These calculated values have been blurred a little, so none is exact.

The short answer is that the approximate PBE0 charge-state transition level (+/0) referenced to the VBM for La on Hf's site next to Y on Hf's site in HfZrO4 (Pc, an ordered alloy) (remark: the host may rearrange around La_Hf–Y_Hf(+1)) is 1.0 eV.
Based on approximate DFT (r2SCAN), the charge-state transition level (0/3-) referenced to the VBM for a complex of a vacant Si site and a P-for-Si substitution in zircon (ZrSiO4) (remark: P_Si–v_Si can rearrange into a lower defect) is estimated at about 2.1 eV.
Question: For a complex of a Sr-for-Hf substitution and a S-for-O substitution in m-HfO2, what is the charge-state transition level (0/2-) referenced to the VBM in approximate hybrid DFT (HSE06)? Answer: 2.9 eV.
In the approximate DFT (r2SCAN) description of a complex of H in an interstitial position and a monovacancy in diamond-cubic Ge (#227), the charge-state transition level (0/-) referenced to the VBM is 0.17 eV.
We consider the C–vacancy pair in diamond-cubic Ge, for which the approximate hybrid DFT (HSE06) charge-state transition level (-/2-) referenced to the VBM is 0.2 eV.
Note on a vacant P site in cubic InP (#216): charge-state transition level (3+/+) referenced to the VBM with approximate DFT (r2SCAN) is 0.07 eV.
In the case of a complex of a Hf-for-Zr substitution and a Ga-for-Zr substitution in m-ZrO2, the charge-state transition level (0/-) referenced to the VBM from approximate hybrid DFT (HSE06) is about 0.72 eV.
The approximate DFT (r2SCAN) number for the charge-state transition level (5+/3+) referenced to the VBM of N on O's site next to Ti on In's site in bixbyite In2O3 (Ia-3) (remark: N_O–Ti_In(+5) may not be converged) is -0.69 eV.
For reference, the approximate PBE0 charge-state transition level (4-/5-) referenced to the VBM for Al on Zr's site next to Ta on Hf's site in HfZrO4 (Pc, an ordered alloy) (remark: some electrons of Al_Zr–Ta_Hf(-4) may be the host's own; some electrons of Al_Zr–Ta_Hf(-5) may be the host's own; Al_Zr–Ta_Hf(-5) may not be converged) is about 5.64 eV.
Within the approximate hybrid DFT (HSE06) approximation, the charge-state transition level (2+/+) referenced to the VBM for a Se substitutional in diamond cubic Si (#227) takes the value about 0.2 eV.
The approximate PBE0 number for the charge-state transition level (-/2-) referenced to the VBM of a complex of a Zr-for-Sc substitution and a Zr-for-Sc substitution in cubic Sc2O3 is 6.42 eV.
As for a complex of a F-for-O substitution and a Cu-for-Zn substitution in wurtzite ZnO (#186), the charge-state transition level (+/0) referenced to the VBM with approximate PBE0 comes out at about 2.42 eV.
The short answer is that the approximate DFT (r2SCAN) charge-state transition level (0/-) referenced to the VBM for Mg on Al's site next to N on O's site in α-Al2O3 (R-3c) is 0.96 eV.
Evaluating the charge-state transition level (5+/4+) referenced to the VBM for a complex of a vacant C site and a Cl-for-C substitution in 4H-SiC (#186) (remark: Cl_C–v_C(+5) may not be converged; Cl_C–v_C(+4) may not be converged) with approximate hybrid DFT (HSE06) gives about 0.2 eV.
